About these data: all values are estimated by a machine-learned model of the named method and are neither calculated nor measured. Some random noise has been added.

The short answer is that the ML-predicted HSE06 trapping energy (energy released when the neutral cluster binds one more neutral interstitial) for a single iron interstitial trapped by a vacant site bordered by three Al in substitutional positions in diamond-cubic Ge (Fd-3m) is 2.36 eV.
Method: ML-predicted HSE06; property: binding energy (positive if they attract) (between neutral defects); structure: Ba on Si's site next to In on Si's site in beta-Si3N4 (P63/m); value: 0.0 eV.
The ML-predicted HSE06 functional places the pair binding energy for the nitrogen-on-S substitution in the first coordination shell of fluorine on the S sublattice in monolayer WS₂ (remark: all defects neutral) at 2.5 eV.
In the case of the complex formed by a substitutional Se impurity at the Ge site and a substitutional Se impurity at the Si site (Se<sub>Ge</sub>–Se<sub>Si</sub>) in zincblende SiGe (atomically ordered alloy), the binding energy E<sub>b</sub> (positive if bound) for neutral pair from neutral constituents from ML-predicted HSE06 is 1.73 eV.
Evaluating the segregation energy per dopant atom for substitutional bismuth at the interface between Nb₃Rh (relaxed from COD 1538197) and Si(110) (remark: an idealized interface) with ML-predicted r2SCAN gives -1.27 eV.
We report the ML-predicted HSE06 association energy for neutral defects (positive = bound) for interstitial N next to interstitial Sc in HfSiO4 (I41/amd) as about 5.75 eV.
ML-predicted HSE06 predicts the binding energy (positive if they attract) (between neutral defects) for the complex formed by vanadium at an interstitial site and fluorine on the germanium site in zincblende GeSi (F-43m, cubic, an ordered alloy) to be about 2.6 eV.
Property: neutral complex binding energy; system: the 1NN complex of an extra fluorine atom on the monolayer with one cobalt atom adsorbed on the sheet in monolayer WSe₂; ML-predicted HSE06 value: 3.73 eV.
Property: dopant segregation energy; system: indium on the Si sublattice sitting between the Sc₀.₉Hf₀.₁O₁.₅₅ film and the Si(001) surface (remark: an idealized interface; a learned potential made the glass); ML-predicted r2SCAN value: about 0.6 eV.
Here the pair binding energy (isolated defects minus complex) for neutral pair from neutral constituents for a defect pair of a boron interstitial defect and a carbon interstitial defect in wurtzite BeO is given by ML-predicted HSE06 as 4.72 eV.
For In(101) deposited over nitrogen at 0.36 monolayer coverage on X1 oxyorthosilicate-structured La₂SiO₅(1̄01) (remark: this method failed a lab check: a work of adhesion's change between two substrates), the relaxed separation work (lower of the values for leaving the impurity on the film or on the substrate) expected from ML-predicted r2SCAN+rVV10 is 0.8 J/m2.
ML-predicted r2SCAN+rVV10 | the Mg(0001)-on-ζ-Fe2N-structured Mo₂C(111) interface carrying 8.2e14 fluorine atoms per square centimetre (remark: this method has passed no lab check, and failed one on pairs that react) | film-substrate work of separation (including relaxation, with the impurity remaining on the surface where it is more stable) | 2.0 J/m2
Here the Eb (positive means attraction) for neutral defects for a defect pair of the vanadium interstitial and sulfur at the tellurium position in cubic ZnTe is given by ML-predicted HSE06 as 0.38 eV.
